## Ho2O2(CN2) in P-3m1
ML-r2SCAN results
isotopically pure average lattice thermal conductivity at 300 K (r2SCAN, BTE): 9.2 W/m-K

## non-crystalline Nb0.67Sr0.19La0.08Ga0.06Ox
ML-r2SCAN with HSE06's shift results
remark: a learned potential made the glass; this method failed a lab check
predicted Tauc bandgap E_g: 4.41 eV

## Fr2LaNaF6 in Fm-3m
ML-HSE06 results
predicted bandgap: 8.63 eV

## amorphous SiO2/HfO2 stack with an oxide layer whose cations are 50% gallium and 50% indium
ML-r2SCAN results
remark: a learned potential made the glass; this method failed a lab check; the HfO2 is largely crystalline
change in threshold voltage: -0.037 V

## Na4MoO2N2 in P-1, #2
ML-r2SCAN results
CBM effective mass: 0.88 m_0

## amorphous Al36Fe33Zr17Si14 oxide
ML-r2SCAN+rVV10 results
remark: a learned potential made the glass
volumetric mass density: 4.05 g/cc

## K2(OH)Br in P21/m, (100) surface, from the bulk band edges
ML-r2SCAN results
valence band maximum below the vacuum level: 5.15 eV

## CaAl4 in I4/mmm
ML-PBEsol results
predicted bandgap: 0.00 eV

## ordered Ta0.2Nb0.8C in R-3m, #166
ML-r2SCAN results
ΔH_f: -0.64 eV atom⁻¹

## Ba2ZnP2 in P21/c, #14
ML-r2SCAN+rVV10 results
CBM effective mass: 0.98 m_0

## non-crystalline BCNH (atomic ratio B:C:N:H = 15:21:41:23, mass density 2.696 g cm⁻³)
ML-r2SCAN+rVV10 results
remark: a learned potential made the glass
tensile modulus: 343 GPa

## orthorhombic Sr3As4(010) contacted by cubic RuAl(100)
ML-r2SCAN+rVV10 with HSE06 band edges results
remark: this method failed a lab check
Schottky barrier Φ_n: 0.41 eV

## In0.3125Ga0.6875As/In0.4375Al0.5625As0.75P0.25 on Al0.5Ga0.5As0.25Sb0.75(001)
ML-HSE06 with spin–orbit coupling results
remark: this method failed a lab check
electron barrier from the first layer into the second layer: 0.71 eV

## tetragonal Ag2ZnSnS4(110) contacted by cubic ThN(100)
ML-r2SCAN+rVV10 with HSE06 band edges results
remark: this method failed a lab check
Schottky barrier Φ_n: 0.20 eV

## V2Ni9Sn in P4/mmm, (103) surface
ML-r2SCAN results
E_surf: 2.16 J/m2

## Ca8ZnIn5 in I-4
ML-r2SCAN results
plasma energy: 2.37 eV

## Ba6AgGa2N in P21/c, #14
ML-r2SCAN results
plasma energy: 1.28 eV

## La8RuPd2 in C2/m, #12
ML-r2SCAN results
predicted bandgap: 0.00 eV

## hexagonal ZnO(11-20) contacted by hexagonal Ru(10-11)
ML-r2SCAN+rVV10 with HSE06 band edges results
remark: this method failed a lab check
Schottky barrier Φ_n: 0.19 eV

## NbSe2/monolayer HfSe2 junction
ML-r2SCAN+rVV10 results
ideal work of separation (unrelaxed): 0.26 J/m2

## CaAuAl4 in F-43m, #216
ML-r2SCAN results
resistivity ρ at 300 K: 18.7 micro-ohm cm

## Ho2W3O12 in R-3c, #167
ML-r2SCAN results
remark: 4f levels left out
predicted bandgap: 5.20 eV

## calcium scandate in C2/m, #12, point defect Ho(Ca)
ML-HSE06 results
remark: further charges may be stable; 4f levels left out
(+1/0) thermodynamic transition level above the valence band edge: 4.79 eV

## Ga3FePd2Pt2 in R3, neutral Ga vacancy, Ga-rich
ML-r2SCAN+rVV10 results
formation enthalpy: 1.50 eV